Estimates, from a fitted model

For each compound: ML-estimated electrical resistivity [microhm-centimetres]; ML-estimated Debye temperature [kelvin]; ML-estimated bulk modulus [GPa]; ML-estimated melting point [K]; ML-estimated formation energy [eV/atom]
Ta$_2$CoO$_2$ [Cmmm] | 72 379 258 2000 -1.64
Ti$_{14}$Si$_5$C$_9$ | 24.9 784 186 2500 -0.91
SrNi$_{12}$Br$_6$ | 68 254 63 1200 -0.50
AsCr1.3Fe0.7 | 312 353 126 1300 -0.25
LaCrB4 | 110 717 188 2300 -0.60
SrRu$_2$Pt$_{10}$ | 49.6 253 222 1800 -0.16
EuScGe | 205 270 54 1800 -0.80
CrNi$_5$GePC | 114 396 202 1400 -0.29
ZrFe$_2$B$_2$C | 77 617 222 2100 -0.54
CaPb$_2$ | 34.2 144 37.3 1000 -0.45
CeTe3Ag | 174 171 48.4 1300 -0.94
Cr$_{2.95}$Fe$_{0.05}$C$_2$ | 82 747 299 1900 -0.16
NdAl1.5Si0.5 (neodymium aluminum silicide) | 61 382 77 1700 -0.67
SmHfSnSe | 91 230 92 1900 -1.23
TlCo$_2$Te$_2$ | 227 158 36.5 1000 -0.14
Ca$_{1.8}$Yb$_{0.2}$Cu$_6$Sb$_5$ | 36.5 229 68 1100 -0.37
Ti0.06Zr0.94B2 | 9.5 936 237 3400 -1.07
Nd$_4$Al$_{10}$Co$_3$ | 63 371 86 1400 -0.53
ZrGe | 74 416 130 2300 -0.92
HoMn$_2$Ge$_2$ | 117 329 97 1500 -0.54
Ti2SiRh6 | 67 382 236 2000 -0.80
LiMn | 56 327 36.6 900 -0.01
Mn3P2 | 230 433 105 1400 -0.56
SnPd$_2$ | 28.3 215 140 1400 -0.60